ML-r²SCAN gives rhombohedral LuSc₃O₆ [R3̄] a polaron binding energy for holes of 368 meV. ML-r²SCAN gives monoclinic Sn₂NiIn₂ [C2/m] a maximum ρλ over the transport axes of 16.4 ×10⁻¹⁶ Ω m².